Machine-learning estimates, not calculations

Compound; Method; Remark; Interfacial work of separation [J/m2]
Fm-3m BaF2(110)/Fd-3m ZnRh2O4(110) interface; ML-predicted r2SCAN+rVV10; -; 1.38
Pnnm CuSe2(001)/Fm-3m HfO2(110) interface; ML-predicted r2SCAN+rVV10; this method failed a lab check: work of separation; 0.57
Pbcm PbO(100) on I4/mmm Ca4As2O(101); ML-predicted r2SCAN+rVV10; -; 0.57
P2_1/m MoTe2(001)/C2/m HgCdO2(100) interface; ML-predicted r2SCAN+rVV10; this method failed a lab check: work of separation; 0.46
Fm-3m Co2FeAl(110)/Pm-3m YPt3(100) interface; ML-predicted r2SCAN+rVV10; -; 4.16
P4_2/mnm RuO2(101)/I4_1/amd Mo2N(100) interface; ML-predicted r2SCAN+rVV10; -; 2.91
F-43m ZnS(100)/P-4m2 Ga2AsP(001) [zincblende (100)] interface; ML-predicted r2SCAN+rVV10; -; 1.19
Pm-3m VTc(111)/F-43m ZnTe(111)A interface; ML-predicted r2SCAN+rVV10; this method failed a lab check: work of separation; 2.52
Ir(111) on a Pd2Si(10−11) (Fe2P structure) substrate; ML-predicted r2SCAN+rVV10; this method has passed no lab check, and failed one on pairs that react; 3.43
Pm-3m CoAl(110) on R-3c GaF3(10-14); ML-predicted r2SCAN+rVV10; this method failed a lab check: work of separation; 1.54
P4_2/mnm MgH2(110)/R3c Ag3AsSe3(11-20) interface; ML-predicted r2SCAN+rVV10; -; 0.62
Pm-3m NbRh3(100)/I4_1/a CaWO4(001) interface; ML-predicted r2SCAN+rVV10; this method failed a lab check: work of separation; 1.97